Compound  Symmetry  System  Method  Remark  Result
Ta3N5(001) with a TiN(100) overlayer  -  -  ML-r2SCAN+rVV10 with HSE06 band edges  this method failed a lab check  φBn 0.18 eV
Rh3Mg2  P-3m1  -  ML-r²SCAN  -  predicted band gap 0.00 eV
a-P–C (94 at.% P and 6 at.% C, density 2.272 g/cm³)  -  -  ML-r²SCAN  a learned potential made the glass  low-frequency dielectric constant 15.9
SrLa2O4  P2/m  -  ML-HSE  -  E_form -3.24 eV atom⁻¹
Hf6Ta2NbCu4Ni2C9  No. 59  -  ML-r²SCAN  -  shear modulus G 136 GPa
ScCoS3  No. 62  -  ML-HSE  -  high-frequency dielectric constant 10.7
Pd2As in contact with BAs(001)  -  -  ML-r2SCAN with HSE06 band edges  this method failed a lab check  φBn 1.43 eV
crystalline Mo3Ru/a-HfO2 gate stack  -  -  ML-r²SCAN  a learned potential made the glass  ideal work of separation with unrelaxed surfaces 2.66 J/m²
Cu3ZnSi  No. 157  -  ML-r²SCAN  -  shear modulus G 46.9 GPa
Ca3CuSeSF3  P4/nmm  -  ML-r2SCAN+rVV10  -  E_form -3.00 eV atom⁻¹
Mg3WO6  R-3  Cl on O's site  ML-HSE  further charges may be stable  (+1/0) level relative to the valence band maximum 3.85 eV
ScSb3Te6  P-3m1  Au on Te's site, in the growth that favours it most  ML-r2SCAN+rVV10 with HSE06 band edges  further charges may be stable  defect formation energy with EF halfway between the VBM and CBM 0.94 eV
HoCuO2  P21/c  -  ML-r2SCAN+U  -  high-frequency dielectric constant 5.07
Ti(Ir) alloy at 750 K  -  -  ML-r²SCAN  -  grain boundary segregation free energy -0.53 eV
crystalline AuTc/a-ZrO2 gate stack  -  -  ML-r²SCAN  a learned potential made the glass; this method failed a lab check  gate electrode EWF 4.49 eV
scandium(III) telluride  No. 15  N_Te  ML-r2SCAN+rVV10 with HSE06 band edges  further charges may be stable  (0/-1) level relative to the valence band maximum 0.00 eV